Rough figures, taken from calculations and perturbed at random.

The approximate r2SCAN (VASP, relaxed, cutoff ev: 420, datasets: semicore, spin orbit: False) prediction for the change in n-type Schottky barrier height of In for Si in the film (site 1, with 4 Ti and 3 Si as neighbours) at a contact of amorphous Ti0.50Si0.50 on Si, sample 3 is 0.16 eV.
For reference, the approximate HSE06 hybrid DFT association energy for neutral pair from neutral constituents (positive if bound) for a Zn dopant on a Ga site paired with a P monovacancy (Zn_Ga–V_P) in zinc-blende gallium(III) phosphide (remark: v_P can rearrange into a lower defect) is 2.26 eV.
Going by approximate HSE06+SOC, the conduction-band edge of the second layer above that of the first layer for the Ga0.6875Al0.3125Sb–InAs heterointerface, (001) orientation, at the in-plane lattice constant of InAs should be about -0.92 eV.
The conduction-band edge of the top layer above that of the bottom layer obtained with approximate r2SCAN+rVV10 with HSE06 band edges for the 2D heterostructure arsenene/MgAl2Se4 is about -0.29 eV.
